Machine-learning estimates, not calculations

Crystal  System  Functional  Remark  Result
zinc-blende BAs  Ba on B's site next to S on As's site  ML-predicted HSE06  -  energy released by the reaction Ba_B(-1) + S_As(+1) → Ba_B–S_As(0) 1.65 eV
bulk 2H-MoS2  nearest-neighbor pair of W in place of one Mo atom and Ga in place of one Mo atom  surrogate HSE06  shallow levels aren't counted  transition level above valence band (0/-1) 0.18 eV
monoclinic HfO2  I_O-Cu_i pair  ML-HSE06  -  pair binding energy at total charge +2 0.34 eV
ZnSe  As in interstitial configuration in charge state 0, zinc-blende  ML-estimated r2SCAN  -  long-range migration barrier 0.52 eV